Estimated by a model fitted to DFT

Q: What does ML-estimated r2SCAN give for Ge_Ni bound to a nearest-neighbour Ni vacancy in NiSi2 (Fm-3m) (fluorite-type)?
A: The kinetic barrier to long-range diffusion is 3.35 eV.

Q: What does ML-estimated r2SCAN give for Ni on the Al site paired with a Al vacancy in Al (fcc)?
A: The diffusion barrier is 0.93 eV.

Task: estimate the ML-predicted HSE06 result for interstitial vanadium diffusion in bulk 2H-WSe2 (q=+1).
Answer: migration barrier 1.28 eV

Task: estimate the ML-predicted r2SCAN result for S atom at an interstitial site, q = 0 in ZnSe (zinc-blende).
Answer: long-range migration barrier 0.63 eV

Q: What does ML-r2SCAN give for interstitial Re, q = 0 in fluorite CaF2?
A: The long-range migration barrier is 1.33 eV.

Q: What does surrogate r2SCAN give for W migration by the interstitial mechanism in ZrO2 (P42/nmc) (tetragonal, charge +4)?
A: The migration barrier is 2.23 eV.

Q: What does surrogate r2SCAN give for the +3 state of interstitially diffusing Mn in GaN (wurtzite)?
A: The kinetic barrier to long-range diffusion is 1.33 eV.

Task: estimate the ML-r2SCAN result for La migration by the interstitial mechanism in Si (Fd-3m) (diamond-cubic, charge +1).
Answer: migration barrier 1.5 eV

Q: What does surrogate HSE06 give for Te interstitial, q = +2 in SnO2 (rutile)?
A: The kinetic barrier to long-range diffusion is 1.05 eV.

Q: What does ML-estimated HSE06 give for Bi(C) diffusing via V(C) in the -1 charge state in SiC (3C)?
A: The migration barrier is 5.53 eV.

Task: estimate the estimated HSE06 result for interstitial Cl diffusion in MoS2 (P63/mmc) (bulk 2H, charge +1).
Answer: migration enthalpy 0.63 eV

Q: What does ML-predicted HSE06 give for vacancy-mediated F_As (V_As partner) carrying total charge +3 in AlAs (zinc-blende)?
A: The kinetic barrier to long-range diffusion is 2.44 eV.